These calculated values have been blurred a little, so none is exact

Within approximate HSE06 hybrid DFT, a complex of a N interstitial and P substituting for N in GaN (remark: P_N–N_i(+3) has rearranged away from the named sites) is found to have a complex binding energy (P<sub>N</sub><sup>1+</sup> + N<sub>i</sub><sup>2+</sup> ⇌ (P<sub>N</sub>-N<sub>i</sub>)<sup>3+</sup>, > 0 is attractive) of 2.92 eV. A complex of S substituting for O and Nb substituting for Hf in monoclinic HfO<sub>2</sub> was studied in approximate HSE06 hybrid DFT (remark: a level of Nb_Hf–S_O may be missing), where its complex binding energy (Nb<sub>Hf</sub><sup>0</sup> + S<sub>O</sub><sup>0</sup> ⇌ (Nb<sub>Hf</sub>-S<sub>O</sub>)<sup>0</sup>, > 0 is attractive) equals 0.46 eV.